# Surrogate-model predictions for real and hypothetical materials (not simulated directly)

Calculations on single-layer InSe supported on Rh(111) with ML-r2SCAN+rVV10 yield a work per unit area to rigidly separate the interface of 1.19 J/m².
Calculations on single-layer MoS2 supported on NiTe2 with ML-r2SCAN+rVV10 yield a work per unit area to rigidly separate the interface of 0.30 J/m².
Calculations on single-layer ZrS2 supported on Ag(111) with ML-r2SCAN+rVV10 yield a work per unit area to rigidly separate the interface of 0.85 J/m².
Calculations on single-layer SnS supported on NiAl(110) with ML-r2SCAN+rVV10 yield a work per unit area to rigidly separate the interface of 1.08 J/m².